Approximate values from a learned model (not first-principles results):

When the In0.125Al0.1875Ga0.6875As0.5Sb0.5/AlSb0.875As0.125 heterojunction, (001) orientation, at the in-plane lattice constant of GaSb is calculated with ML-HSE06+SOC (remark: this method failed a lab check), the CBM of AlAs0.125Sb0.875 relative to In0.125Al0.1875Ga0.6875As0.5Sb0.5 is 0.72 eV. We ran ML-HSE06+SOC on the GaSb0.375As0.625/Ga0.25In0.75P heterojunction, (001) orientation, at the in-plane lattice constant of InP (remark: this method failed a lab check) and found that its CBM of In0.75Ga0.25P relative to GaAs0.625Sb0.375 is 0.01 eV. We ran ML-HSE06+SOC on In0.5Ga0.5As/In0.875Ga0.125As on GaP0.9375Sb0.0625(001) (remark: this method failed a lab check) and found that its CBM of In0.875Ga0.125As relative to In0.5Ga0.5As is -0.31 eV. When Si0.125Ge0.875/AlAs0.5625P0.4375 on GaAs(001) is calculated with ML-HSE06+SOC (remark: this method failed a lab check), the CBM of AlAs0.5625P0.4375 relative to Si0.125Ge0.875 is -0.25 eV. When the Al0.5Ga0.5P0.8125Sb0.1875/MgS heterojunction, (001) orientation, at the in-plane lattice constant of GaAs is calculated with ML-HSE06+SOC (remark: this method failed a lab check), the CBM of MgS relative to Al0.5Ga0.5P0.8125Sb0.1875 is 0.34 eV. When the In0.4375Al0.5625As0.9375P0.0625/AlP0.375As0.625 heterojunction, (001) orientation, at the in-plane lattice constant of GaAs is calculated with ML-HSE06+SOC (remark: this method failed a lab check), the CBM of AlAs0.625P0.375 relative to In0.4375Al0.5625As0.9375P0.0625 is -0.27 eV. When the AlAs/GaSb0.0625P0.9375 heterojunction, (001) orientation, at the in-plane lattice constant of GaAs is calculated with ML-HSE06+SOC (remark: this method failed a lab check), the CBM of GaP0.9375Sb0.0625 relative to AlAs is -0.03 eV. We ran ML-HSE06+SOC on the AlP0.25As0.75/AlP0.125As0.875 heterojunction, (001) orientation, at the in-plane lattice constant of GaAs (remark: this method failed a lab check) and found that its CBM of AlAs0.875P0.125 relative to AlAs0.75P0.25 is 0.06 eV. When the CdTe/MgTe0.75Se0.25 heterojunction, (001) orientation, at the in-plane lattice constant of MgTe is calculated with ML-HSE06+SOC (remark: this method failed a lab check), the CBM of MgSe0.25Te0.75 relative to CdTe is 0.78 eV. When the AlSb0.875As0.125/In0.625Ga0.375As0.75Sb0.25 heterojunction, (001) orientation, at the in-plane lattice constant of InAs is calculated with ML-HSE06+SOC (remark: this method failed a lab check), the CBM of In0.625Ga0.375As0.75Sb0.25 relative to AlAs0.125Sb0.875 is -1.20 eV. We ran ML-HSE06+SOC on the Al0.5In0.5As/Al0.125In0.875P heterojunction, (001) orientation, at the in-plane lattice constant of In0.875Al0.125P (remark: this method failed a lab check) and found that its CBM of In0.875Al0.125P relative to In0.5Al0.5As is -0.07 eV. We ran ML-HSE06+SOC on the AlSb/In0.4375Al0.4375Ga0.125As heterojunction, (001) orientation, at the in-plane lattice constant of InP (remark: this method failed a lab check) and found that its CBM of In0.4375Al0.4375Ga0.125As relative to AlSb is -0.45 eV. When the CdTe/CdTe heterojunction, (001) orientation, at the in-plane lattice constant of CdTe is calculated with ML-HSE06+SOC (remark: this method failed a lab check), the CBM of the second layer relative to the first layer is 0.00 eV. We ran ML-HSE06+SOC on the Zn0.5Hg0.5Se/InP0.8125As0.1875 heterojunction, (001) orientation, at the in-plane lattice constant of GaAs (remark: this method failed a lab check) and found that its CBM of InAs0.1875P0.8125 relative to Hg0.5Zn0.5Se is 0.58 eV. When the In0.4375Ga0.5625As0.3125P0.6875/Al0.4375In0.5625P heterojunction, (001) orientation, at the in-plane lattice constant of InP is calculated with ML-HSE06+SOC (remark: this method failed a lab check), the CBM of In0.5625Al0.4375P relative to In0.4375Ga0.5625As0.3125P0.6875 is 0.35 eV. We ran ML-HSE06+SOC on Hg0.625Cd0.375Te/Hg0.5Mg0.5S0.25Te0.75 on In0.125Al0.875Sb(001) (remark: this method failed a lab check) and found that its CBM of Hg0.5Mg0.5S0.25Te0.75 relative to Hg0.625Cd0.375Te is 0.38 eV.